All values below are estimates from a machine-learned model of what the named method would give, not calculations or measurements. Some random noise has been added.

For an interstitial Hf atom sitting between the Y3Au2 (relaxed from COD 2018283) film and the Si(001) surface (remark: an idealized interface), surrogate r2SCAN gives the best-site segregation energy as -3.3 eV.
Next is an extra W atom between lattice sites at the interface between MoSi2 and Ge(111) (remark: an idealized interface), where surrogate r2SCAN puts the segregation energy (dopant energy at the best interface site minus that inside the semiconductor) at -3.50 eV.
For a single Pd interstitial at the buried interface of amorphous Zr0.7La0.3O1.85-covered Si(001) (remark: an idealized interface; a learned potential made the glass), the bulk-to-interface transfer energy (dopant energy at the best interface site minus that in the semiconductor) at the surrogate r2SCAN level of theory is -0.39 eV.
The surrogate r2SCAN value of the interface segregation energy (referenced to the dopant inside the semiconductor, negative if the best interface site attracts it) for the CoSi (FeSi type)/SiGe(001) heterointerface hosting one Ta atom in an interstitial position (remark: an idealized interface) is about -3.4 eV.
Entry for an interface between amorphous Al0.9Mg0.1O1.45 and SiGe(001) containing one Zr atom in an interstitial position (remark: an idealized interface; a learned potential made the glass): surrogate r2SCAN best-site segregation energy = -3.4 eV.
Using surrogate r2SCAN, we find that the segregation energy for a substitutional C atom at the interface of Ge(001) with an overlayer of CaSi (remark: an idealized interface) is -0.7 eV.
Method: surrogate r2SCAN; property: interface segregation energy; structure: Ta at an interstitial site at the buried interface of Er3Si5-covered Si(110) (remark: an idealized interface); value: -2.4 eV.
For the segregation energy (negative when the best interface site is more stable than a site inside the semiconductor) for the Cu_i defect in the interfacial region of amorphous Ti0.8B0.2O1.63N0.18/SiGe(001) (remark: an idealized interface; a learned potential made the glass), the surrogate r2SCAN value is -0.40 eV.
Result for a single F interstitial at the interface between Ni3Si and Ge(110) (remark: an idealized interface), surrogate r2SCAN level, bulk-to-interface segregation energy: -0.63 eV.
For a system consisting of the Ag interstitial at the Si(001) face beneath a layer of RhSb (remark: an idealized interface), the surrogate r2SCAN segregation energy (dopant energy at the best interface site minus that inside the semiconductor) is about -1.74 eV.
The surrogate r2SCAN prediction for the segregation energy (minimum dopant energy over interface sites minus its energy within the semiconductor) of an extra Mn atom between lattice sites at the interface of SiGe(001) with an overlayer of Pt2Si (remark: an idealized interface) is -0.5 eV.
